La2Te2O9 (P21/c), (110) surface by ML-r2SCAN meta-GGA -> ionization potential 6.59 eV
Ba3Sr3Zr4O14 (I4/mmm), (112) surface by ML-r2SCAN meta-GGA -> ionization potential 4.39 eV
CdTa2N4 (Fd-3m), (110) surface by ML-r2SCAN meta-GGA -> ionization potential 4.43 eV
La₂YScO₆(102̄) surface (P2₁/c) by ML-r2SCAN meta-GGA -> ionization potential 5.17 eV
ZnAlSbTe(021) surface (Pmn2₁) by ML-r2SCAN+rVV10 -> ionization potential 5.18 eV
SrNiO2 (P3121), (01-12) surface by ML-DFT (PBEsol) -> ionization potential 3.71 eV
Bi₂Mn₂O₇(211) surface (Fd3̄m) by ML-r2SCAN meta-GGA -> ionization potential 5.45 eV
Ba₂AlInO₅(211) surface (Ima2) by ML-r2SCAN meta-GGA -> ionization potential 4.40 eV
Li2TiO3 (C2/c), (10-1) surface by ML-r2SCAN meta-GGA -> ionization potential 6.21 eV
SmInN₂(010) surface (Pmc2₁) by ML-r2SCAN meta-GGA (remark: 4f levels left out) -> ionization potential 4.36 eV
LiYbTmNbO₆(101̄) surface (P2₁) by ML-r2SCAN meta-GGA (remark: 4f levels left out) -> ionization potential 5.92 eV
Lu₃RhO₆(112̄0) surface (R3̄) by ML-r2SCAN+rVV10 -> ionization potential 3.76 eV
BaCaSi₂MoO₈(110) surface (P1̄) by ML-r2SCAN meta-GGA -> ionization potential 4.18 eV
In₂TeSe(112̄6) surface (R3m) by ML-r2SCAN meta-GGA -> ionization potential 5.25 eV
LaTa₃O₉(101) surface (P2₁/m) by ML-r2SCAN meta-GGA -> ionization potential 6.88 eV
K₆SeS₂(010) surface (Immm) by ML-r2SCAN meta-GGA -> ionization potential 3.18 eV
Ga₄SbP₃(110) surface (I4̄2m) by ML-r2SCAN+rVV10 -> ionization potential 5.31 eV
Ca₂HfO₄(110) surface (P4₁22) by ML-r2SCAN+rVV10 -> ionization potential 4.98 eV
Sr4As2Se (I-42d), (116) surface by ML-r2SCAN meta-GGA -> ionization potential 3.52 eV
K₂AcNpO₆(010) surface (P2₁/c) by ML-r2SCAN meta-GGA -> ionization potential 5.14 eV
Na₂Zn₂CuPdI₉(101) surface (P4/mmm) by ML-r2SCAN meta-GGA -> ionization potential 5.51 eV
CaGaZrN₃(010) surface (Cc) by ML-r2SCAN meta-GGA -> ionization potential 3.97 eV
HfTcO₄(101̄) surface (P2/c) by ML-r2SCAN+rVV10 -> ionization potential 5.37 eV
Sr₂NiWO₆(111) surface (Fm3̄m) by ML-r2SCAN meta-GGA -> ionization potential 4.55 eV
MgFe2O4 (P4122), (110) surface by ML-r2SCAN+U -> ionization potential 5.44 eV
WMoO₆(101̄1) surface (R3̄) by ML-r2SCAN meta-GGA -> ionization potential 8.07 eV
Na₃AsSe₄(001) surface (Pmm2) by ML-r2SCAN meta-GGA -> ionization potential 4.83 eV
AgPbF4 (I4/mcm), (100) surface by ML-r2SCAN meta-GGA -> ionization potential 7.12 eV
Ca2InGaO5 (Cmc21), (130) surface by ML-r2SCAN meta-GGA -> ionization potential 5.01 eV
Y4Hg4Te3P4Se (P-1), (1-11) surface by ML-r2SCAN+rVV10 -> ionization potential 5.09 eV
TlAcGeS₄(101̄) surface (P2₁/m) by ML-r2SCAN+rVV10 -> ionization potential 5.42 eV
Mg₂NiNb₂O₈(100) surface (C2/c) by ML-r2SCAN meta-GGA -> ionization potential 5.62 eV